Estimates from a network trained on simulations for real and hypothetical materials

With ML-r2SCAN+U, we obtain for NiMo₂O₇ (Pbcn, No. 60) a CBM effective mass of 2.8 m0. With ML-r2SCAN+rVV10, we obtain for PdSnSe₄ (C2/m, No. 12) a CBM effective mass of 0.52 m0. With ML-r2SCAN+rVV10, we obtain for C4H11N2O6P (P21) a CBM effective mass of 9.1 m0. Calculations on TbAgS₂ (I4₁md, No. 109) with ML-r²SCAN yield a CBM effective mass of 0.32 m0. Calculations on In₄Se₃ (Pnnm, No. 58) with ML-HSE06 with spin-orbit coupling where it matters, over all directions yield a CBM effective mass of 0.171 m0. Calculations on Hg2GeO4 (Fddd) with ML-r²SCAN yield a CBM effective mass of 0.33 m0. With ML-HSE, we obtain for Mn₁₀MoPSe₅O₁₆ (P4/n, No. 85) a CBM effective mass of 2.46 m0. With ML-r2SCAN+rVV10, we obtain for C9H10N4S2 (P-1) a CBM effective mass of 4.8 m0.